Rough figures, taken from calculations and perturbed at random.

This section concerns a pair made of a C-for-O substitution and an O vacancy in alpha-alumina (R-3c), whose (0/-) level relative to the valence band maximum in approximate r²SCAN is 3.77 eV.
The predicted (2+/0) level relative to the valence band maximum for Hf on Al's site next to Hf on Al's site in rhombohedral LaAlO3 (R-3c) (remark: the host may rearrange around Hf_Al–Hf_Al(0)), using approximate r²SCAN, is 4.11 eV.
With the approximate r²SCAN functional, the work of separation with slabs frozen at the interface geometry for a largely disordered Al/a-HfO<sub>2</sub> gate stack, with 4.5 O/nm² at the interface (remark: a learned potential made the glass) works out to 3.7 J/m^2.
The short answer is that the approximate HSE06 energy of the highest-lying transition state in which the impurity atom moves for diffusion of O-site F via O vacancies in polar orthorhombic hafnium oxide (q=+1) (remark: At the highest saddle the closed shell isn't the lowest electronic state; If the spin changes on the way, to 2 unpaired electrons, the barrier in r2SCAN could be as low as 2.42 eV; If the spin changes on the way, to 2 unpaired electrons, the barrier in HSE06 could be as low as 2.57 eV; In r2SCAN, in the smaller cell, this record's own spin lies at only 1.73 eV at the highest saddle of the path with 2 unpaired electrons) is about 2.53 eV.
